A machine-learned model estimated all of the following values to approximate the stated functional; they are not calculations or measurements. Some random noise has been added.

The estimated HSE value of the binding energy (positive if they attract) (between neutral defects) for Cr on C's site next to interstitial Ru in C (Fd-3m) is about 6.2 eV.
Property: binding energy of the complex (neutral pair from neutral constituents, energy cost of separating the pair); system: a vacancy of Ti next to interstitial Ti in rutile TiO2 (P42/mnm); estimated HSE value: 8.5 eV.
With the estimated HSE functional, the binding energy (positive if they attract) (between neutral defects) for a F_O-Bi_Si pair in alpha-quartz O2Si (P3221, no. 154) works out to 3.9 eV.
Turning to a pair made of a Sc interstitial and a Ni interstitial in ceria (CeO₂) (Fm-3m), the estimated HSE binding energy (positive if they attract) (between neutral defects) amounts to 0.6 eV.
Estimated HSE puts the complex binding energy (isolated defects minus complex) for neutral defects for Mo on Zr's site next to interstitial Co in monoclinic ZrO2 (P21/c) at 4.1 eV.
In this work, the complex binding energy (neutral defects, energy cost of separating the pair) for Bi on Te's site next to interstitial Hf in zinc-blende CdTe (F-43m) at the estimated HSE level is 2.72 eV.
Evaluating the E_bind (neutral defects, energy cost of separating the pair) for the (Au_Hf + In_Si) complex in tetragonal hafnium orthosilicate (HfSiO4) (No. 141) with estimated HSE gives 0.2 eV.
Estimated E_b for neutral pair from neutral constituents (> 0 is attractive) for H on O's site next to interstitial Pt in cubic Y2O3 (Ia-3) (estimated HSE): 4.51 eV.
In the case of Zn at an interstitial site neighboring vanadium at an interstitial site in 2H-WSe2, the E_bind (positive = bound) for neutral defects from estimated HSE is 0.8 eV.
The table lists the estimated HSE pairwise binding energy for an extra Li atom on the monolayer in the first coordination shell of a single Pt adatom in ML MoS2 (remark: all defects neutral) as 2.16 eV.
We report the estimated HSE binding energy Eb (neutral defects, positive if bound) for the copper-chlorine pair (Cu(i)–Cl(i)) in fluorite cerium(IV) oxide as 2.6 eV.
The value we adopt for the estimated HSE E_bind for neutral defects (isolated defects minus complex) of the oxygen–hydrogen complex (O_i–H_O) in rutile titania is 4.0 eV.
Estimated HSE puts the E_bind for neutral defects (positive means attraction) for N on Se's site next to interstitial C in zinc-blende ZnSe (F-43m) at 4.1 eV.
